| Crystal | Functional | Remark | Young's modulus [GPa] |
|---|---|---|---|
| glassy Se-Sb-Ge-Te (26 at.% Sb, 21 at.% Ge and 20 at.% Te, balance Se) | ML-r²SCAN+rVV10 | a learned potential made the glass | 22.6 |
| glassy hafnium niobium oxide (Hf₀.₅₄Nb₀.₄₆O₂.₂₃) | ML-r²SCAN+rVV10 | a learned potential made the glass | 108 |
| melt-quenched amorphous Sn-As (22 at.% As, balance Sn) | ML-r²SCAN+rVV10 | a learned potential made the glass | 43.5 |
| glassy As-Ge-Te-La (32 at.% Ge, 23 at.% Te and 9 at.% La, balance As) | ML-r²SCAN+rVV10 | a learned potential made the glass | 36.7 |
| melt-quenched amorphous Hf-Pd (36 at.% Pd, balance Hf, 2.685 g/cm3) | ML-r²SCAN+rVV10 | a learned potential made the glass | 114 |
| glassy tantalum zirconium tin oxide (Ta₀.₄₈Zr₀.₄₄Sn₀.₀₈O₂.₂₄) | ML-r²SCAN+rVV10 | a learned potential made the glass | 113 |
| amorphous Bi67Ti26Al7 oxide | ML-r²SCAN+rVV10 | a learned potential made the glass | 60 |
| glassy tin zinc silicon oxide (Sn₀.₄₂Zn₀.₃₂Si₀.₂₆O₁.₆₈) | ML-r²SCAN+rVV10 | a learned potential made the glass | 99 |
| amorphous Si50W50 oxynitride with 32% N | ML-r²SCAN+rVV10 | a learned potential made the glass | 91 |
| amorphous Rh60Zr40 oxide | ML-r²SCAN+rVV10 | a learned potential made the glass | 116 |
| glassy aluminum zinc tin oxide (Al₀.₄₆Zn₀.₃₇Sn₀.₁₇O₁.₄) | ML-r²SCAN+rVV10 | a learned potential made the glass | 125 |
| glassy Si-In-O (cation ratio Si:In = 88:12) | ML-r²SCAN+rVV10 | a learned potential made the glass | 65 |